Output of a DFT surrogate for possibly hypothetical materials (not first-principles results):

We ran ML-PBE0 on Al on Si's site in SiO2 (P3221) (remark: further charges may be stable) and found that its transition level above valence band (0/-1) is 2.1 eV.

When amorphous S₀.₅₄Ge₀.₂₄Ga₀.₂₂ is calculated with an ML model of a learned potential, the density is 3.5 g/cm³.